Predictions of a model fitted to DFT for possibly hypothetical materials (not first-principles results).

ML-r2SCAN+rVV10 run on Sb4CuRh4SnIr3S3Se8(01-15) (R3) finished: surface formation energy = 1.22 J/m²
ML-r²SCAN run on (Ag,V)O_x-inserted amorphous SiO2/HfO2 (inserted cations: 75% Ag, 25% V) (remark: a learned potential made the glass; this method failed a lab check; the HfO2 is largely crystalline) finished: ΔV_th = -0.843 V
ML-r2SCAN+U run on CoCl2·6H2O(001) (C2/m), from the bulk band edges finished: E_vac − E_VBM = 6.50 eV
ML-r2SCAN+U+rVV10 run on Cs2MnTl2Cl6 (R-3c) finished: bulk modulus K = 21.3 GPa
ML-r2SCAN with HSE06 band edges run on BeGeAsP (Cc), lithium dopant on a beryllium site (remark: further charges may be stable) finished: transition level ε(0/−) measured from the VBM = 0.02 eV
ML-r2SCAN+rVV10 with HSE06 band edges run on YB12 (111) contact on MgAs4 (101) (remark: this method failed a lab check) finished: Schottky barrier to the conduction band = 0.79 eV
ML-r²SCAN run on Mg3BPN4 (P2/c) finished: high-frequency relative permittivity = 4.34
ML-r2SCAN+rVV10 with HSE06 band edges run on Al (100) contact on SnO2 (001) (P42/nmc) (remark: this method failed a lab check) finished: Schottky barrier to the conduction band = -0.44 eV